Estimates for ideal, clean interfaces

{"compound": "Tl (0001)/spinel-type MgGa2O4 (001) interface", "method": "estimated r2SCAN+rVV10", "remark": "this method failed a lab check: a work of adhesion's change between two substrates", "work of separation [J/m²]": 0.52}
{"compound": "Pt (111) [Fm-3m]/CdS (11-20) [P6_3mc] interface", "method": "estimated r2SCAN+rVV10", "remark": "this method failed a lab check: work of separation", "work of separation [J/m²]": 1.45}
{"compound": "Cu3Sn (001) [Pmmn]/Nb3B2 (111) [P4/mbm] interface", "method": "estimated r2SCAN+rVV10", "work of separation [J/m²]": 3.5}
{"compound": "P63/mmc Hf(10-10) on Fm-3m SrO(100)", "method": "estimated r2SCAN+rVV10", "remark": "this method failed a lab check: work of separation", "work of separation [J/m²]": 1.46}
{"compound": "SrS (100) [Fm-3m]/LaSeF (10-12) [P6_3/mmc] interface", "method": "estimated r2SCAN+rVV10", "work of separation [J/m²]": 0.95}
{"compound": "Fd-3m LaMg2(111) on Pbcn W2C(010)", "method": "estimated r2SCAN+rVV10", "work of separation [J/m²]": 3.65}
{"compound": "AlTi4N3 (0001) [P6_3/mmc]/ZnO (0001)A [P6_3mc] interface", "method": "estimated r2SCAN+rVV10", "remark": "this method failed a lab check: work of separation", "work of separation [J/m²]": 4.68}
{"compound": "Cu (100) [Fm-3m]/Nb3Si (110) [P4_2/n] interface", "method": "estimated r2SCAN+rVV10", "work of separation [J/m²]": 4.07}
{"compound": "W5Si3 (101) [I4/mcm]/YZn (110) [Pm-3m] interface", "method": "estimated r2SCAN+rVV10", "work of separation [J/m²]": 3.47}
{"compound": "CoPt (100) [P4/mmm]/TiAl3 (001) [I4/mmm] interface", "method": "estimated r2SCAN+rVV10", "work of separation [J/m²]": 4.65}
{"compound": "Nb3Pt (110) [Pm-3n]/MoB2 (01-12) [R-3m] interface", "method": "estimated r2SCAN+rVV10", "work of separation [J/m²]": 5.34}
{"compound": "Ni2In3 (10-10) [P-3m1]/Cu3Sn (021) [Pmmn] interface", "method": "estimated r2SCAN+rVV10", "work of separation [J/m²]": 2.64}
{"compound": "PaN (100) [Fm-3m]/Ti3B4 (001) [Immm] interface", "method": "estimated r2SCAN+rVV10", "work of separation [J/m²]": 1.94}
{"compound": "CoGe2 (111) [Cmce]/Rh2P (100) [Fm-3m] interface", "method": "estimated r2SCAN+rVV10", "work of separation [J/m²]": 4.07}
{"compound": "P63/mmc Zr2N2S(0001) on P63/mmc Na3Sb(10-10)", "method": "estimated r2SCAN+rVV10", "work of separation [J/m²]": 0.46}
{"compound": "I-4 ZnAl2Se4(001) on P-3m1 Pr2O2Se(01-11)", "method": "estimated r2SCAN+rVV10", "work of separation [J/m²]": 0.97}
{"compound": "Al (110) [Fm-3m]/BaBiO3 (010) [C2/m] interface", "method": "estimated r2SCAN+rVV10", "remark": "this method failed a lab check: work of separation", "work of separation [J/m²]": 2.83}
{"compound": "P4/nmm CuMnAs(100) on P63/mmc Zr(10-11)", "method": "estimated r2SCAN+rVV10", "work of separation [J/m²]": 3.25}
{"compound": "Pbam Ru5Si3(010) on C2/m Pt3Si(11-1)", "method": "estimated r2SCAN+rVV10", "work of separation [J/m²]": 3.94}
{"compound": "Cr(110) on TiSi(001) (FeB structure)", "method": "estimated r2SCAN+rVV10", "remark": "this method has passed no lab check, and failed one on pairs that react", "work of separation [J/m²]": 3.59}
{"compound": "CuAu (101) [P4/mmm]/Ge4As2Te7 (0001) [R-3m] interface", "method": "estimated r2SCAN+rVV10", "remark": "this method failed a lab check: work of separation", "work of separation [J/m²]": 0.96}
{"compound": "YbIn (111) [Pm-3m]/Tc (0001) [P6_3/mmc] interface", "method": "estimated r2SCAN+rVV10", "work of separation [J/m²]": 2.86}
{"compound": "Ti (10-11) [P6_3/mmc]/Pd4Se (110) [P-42_1c] interface", "method": "estimated r2SCAN+rVV10", "work of separation [J/m²]": 5.23}
{"compound": "Fm-3m VH2(111) on Pnma BaCl2(001)", "method": "estimated r2SCAN+rVV10", "remark": "this method failed a lab check: work of separation", "work of separation [J/m²]": 0.35}